Estimated by a model fitted to DFT

- α-GaN, Ga-site Be next to interstitial Cr (Be_{Ga}–Cr_{i}): ML-HSE06 (remark: shallow levels aren't counted) (+/0) CTL above the VBM 2.41 eV
- monoclinic ordered Hf0.5Zr0.5O2 [Pc], Zr-site Ge next to Zr-site Mn (GeZr–MnZr), atomically ordered alloy: ML-HSE06 (remark: shallow levels aren't counted) (+/0) CTL above the VBM 1.15 eV